Estimates, from a fitted model

Ce3Ni2O7 is known to have a room-temperature ML-estimated bulk modulus K of 174 gigapascals.
Rh6CuSiO4 is known to have a room-temperature ML-estimated shear modulus of 68 GPa.
ZnH2 (zinc hydride) is known to have a room-temperature ML-estimated shear modulus of 33 GPa.
Al2.44Ga1.56Bi2O9 (aluminum gallium bismuth oxide) is known to have a room-temperature ML-estimated linear expansion coefficient of 6.4 10⁻⁶/K.
KGeVO5 is known to have a room-temperature ML-estimated band gap of 2.6 eV.
SiRh2 is known to have a room-temperature ML-estimated specific resistance of 56 μΩ cm.
Li4.01Ga0.99TeO6 is known to have a room-temperature ML-estimated band gap of 4.7 eV.
B2Zr3 is known to have a room-temperature ML-estimated room-temperature thermal conductivity of 26 W/(m K).
ordered Zr0.5Ti0.5S2 is known to have a room-temperature ML-estimated formation enthalpy of -1.60 eV per atom.
RbCl0.99Br0.01 is known to have a room-temperature ML-estimated static relative permittivity of 5.1.
La3ReCl2.91Hg0.09O6 is known to have a room-temperature ML-estimated band gap of 2.2 eV.
Sr5P6 (strontium phosphide) is known to have a room-temperature ML-estimated bulk modulus K of 60 gigapascals.
Cs2LiDyCl6 (cesium lithium dysprosium chloride) is known to have a room-temperature ML-estimated formation enthalpy of -2.47 eV per atom.
Dy2SiO5 is known to have a room-temperature ML-estimated ε_∞ of 2.9.
Eu3V2O8 (europium vanadium oxide) is known to have a room-temperature ML-estimated static relative permittivity of 45.1.
La6Sm3Cu6Sn10 intermetallic is known to have a room-temperature ML-estimated Debye temperature θ_D of 219 K.